Values estimated by a neural network for materials that may not exist:

- a-SmScO₄/4H-SiC heterojunction: ML-r2SCAN with hybrid band edges (remark: a learned potential made the glass; this method failed a lab check; 4f levels left out) conduction band offset (CBO, SmScO₄ minus 4H-SiC) 0.4 eV
- a-Al₀.₇Nd₀.₃O₁.₅/MoSe₂ monolayer heterojunction: ML-r2SCAN with hybrid band edges (remark: a learned potential made the glass; this method failed a lab check; 4f levels left out) conduction band offset (CBO, Al₀.₇Nd₀.₃O₁.₅ minus MoSe₂) 2.5 eV
- a-Ti₀.₅Zn₀.₅O₀.₉₁N₀.₃₉/GaN heterojunction: ML-r2SCAN with hybrid band edges (remark: a learned potential made the glass; this method failed a lab check) conduction band offset (CBO, Ti₀.₅Zn₀.₅O₀.₉₁N₀.₃₉ minus GaN) 0.5 eV
- amorphous Ca0.6Ti0.4O1.02N0.25 on SiGe3: ML-r2SCAN with hybrid band edges (remark: a learned potential made the glass; this method failed a lab check) conduction band offset (CBO, Ca₀.₆Ti₀.₄O₁.₀₂N₀.₂₅ minus SiGe₃) 1.8 eV
- amorphous Zn0.6Hf0.4O1.02N0.25 on 4H-SiC: ML-r2SCAN with hybrid band edges (remark: a learned potential made the glass; this method failed a lab check) conduction band offset (CBO, Zn₀.₆Hf₀.₄O₁.₀₂N₀.₂₅ minus 4H-SiC) -0.7 eV
- a-Ti₀.₇Hf₀.₃O₂/MoS₂ monolayer heterojunction: ML-r2SCAN with hybrid band edges (remark: a learned potential made the glass; this method failed a lab check) conduction band offset (CBO, Ti₀.₇Hf₀.₃O₂ minus MoS₂) 0.8 eV
- a-Al₀.₆Si₀.₄O₀.₃₈N₀.₈₈/Ge heterojunction: ML-r2SCAN with hybrid band edges (remark: a learned potential made the glass; this method failed a lab check) conduction band offset (CBO, Al₀.₆Si₀.₄O₀.₃₈N₀.₈₈ minus Ge) 2.4 eV
- a-Ca₀.₇Hf₀.₃O₁.₁₁N₀.₁₂/InP heterojunction: ML-r2SCAN with hybrid band edges (remark: a learned potential made the glass; this method failed a lab check) conduction band offset (CBO, Ca₀.₇Hf₀.₃O₁.₁₁N₀.₁₂ minus InP) 2.2 eV
- a-AlGaO₃/Si heterojunction: ML-r2SCAN with hybrid band edges (remark: a learned potential made the glass; this method failed a lab check) conduction band offset (CBO, AlGaO₃ minus Si) 0.2 eV
- a-Al₀.₉In₀.₁O₁.₅/4H-SiC heterojunction: ML-r2SCAN with hybrid band edges (remark: a learned potential made the glass; this method failed a lab check) conduction band offset (CBO, Al₀.₉In₀.₁O₁.₅ minus 4H-SiC) 0.0 eV
- amorphous Nd0.7Ta0.3O1.8 on Ga2AsSb: ML-r2SCAN with hybrid band edges (remark: a learned potential made the glass; this method failed a lab check; 4f levels left out) conduction band offset (CBO, Nd₀.₇Ta₀.₃O₁.₈ minus Ga₂AsSb) 2.4 eV
- amorphous Hf0.8Ge0.2O2 on 4H-SiC: ML-r2SCAN with hybrid band edges (remark: a learned potential made the glass; this method failed a lab check) conduction band offset (CBO, Hf₀.₈Ge₀.₂O₂ minus 4H-SiC) 0.9 eV
- amorphous Al0.6B0.4O1.5 on Si: ML-r2SCAN with hybrid band edges (remark: a learned potential made the glass; this method failed a lab check) conduction band offset (CBO, Al₀.₆B₀.₄O₁.₅ minus Si) 2.2 eV
- a-Hf₀.₉Sm₀.₁O₁.₉₅/GaN heterojunction: ML-r2SCAN with hybrid band edges (remark: a learned potential made the glass; this method failed a lab check; 4f levels left out) conduction band offset (CBO, Hf₀.₉Sm₀.₁O₁.₉₅ minus GaN) 1.8 eV
- amorphous NdYO3 on 4H-SiC: ML-r2SCAN with hybrid band edges (remark: a learned potential made the glass; this method failed a lab check; 4f levels left out) conduction band offset (CBO, NdYO₃ minus 4H-SiC) -0.2 eV
- a-Sn₀.₆Si₀.₄S₂/4H-SiC heterojunction: ML-r2SCAN with hybrid band edges (remark: a learned potential made the glass; this method failed a lab check) conduction band offset (CBO, Sn₀.₆Si₀.₄S₂ minus 4H-SiC) 0.5 eV
- a-In₀.₈B₀.₂O₁.₅/Si heterojunction: ML-r2SCAN with hybrid band edges (remark: a learned potential made the glass; this method failed a lab check) conduction band offset (CBO, In₀.₈B₀.₂O₁.₅ minus Si) -1.1 eV
- a-Be₀.₅Nb₀.₅O₁.₅N₀.₁₇/GaN heterojunction: ML-r2SCAN with hybrid band edges (remark: a learned potential made the glass; this method failed a lab check) conduction band offset (CBO, Be₀.₅Nb₀.₅O₁.₅N₀.₁₇ minus GaN) 0.8 eV
- a-Lu₀.₈Hf₀.₂O₁.₆/WS₂ monolayer heterojunction: ML-r2SCAN with hybrid band edges (remark: a learned potential made the glass; this method failed a lab check) conduction band offset (CBO, Lu₀.₈Hf₀.₂O₁.₆ minus WS₂) 2.8 eV
- a-Si₀.₉Hf₀.₁O₂/Si heterojunction: ML-r2SCAN with hybrid band edges (remark: a learned potential made the glass; this method failed a lab check) conduction band offset (CBO, Si₀.₉Hf₀.₁O₂ minus Si) 2.9 eV
- a-Ta₀.₈Hf₀.₂O₂.₄/Si heterojunction: ML-r2SCAN with hybrid band edges (remark: a learned potential made the glass; this method failed a lab check) conduction band offset (CBO, Ta₀.₈Hf₀.₂O₂.₄ minus Si) 0.7 eV
- a-Si₀.₈Zr₀.₂O₂/4H-SiC heterojunction: ML-r2SCAN with hybrid band edges (remark: a learned potential made the glass; this method failed a lab check) conduction band offset (CBO, Si₀.₈Zr₀.₂O₂ minus 4H-SiC) 2.4 eV
- a-NdPrO₃/GaP heterojunction: ML-r2SCAN with hybrid band edges (remark: a learned potential made the glass; this method failed a lab check; 4f levels left out) conduction band offset (CBO, NdPrO₃ minus GaP) 1.1 eV
- a-Al₀.₆Y₀.₄O₁.₅/Ge heterojunction: ML-r2SCAN with hybrid band edges (remark: a learned potential made the glass; this method failed a lab check) conduction band offset (CBO, Al₀.₆Y₀.₄O₁.₅ minus Ge) 2.8 eV